Surrogate-model predictions

| crystal | theory | work of separation W_sep [J m-2] |
|---|---|---|
| TiSi2(001) [Cmcm]/fcc Au(110) interface | ML-estimated r²SCAN+rVV10 | 2.59 |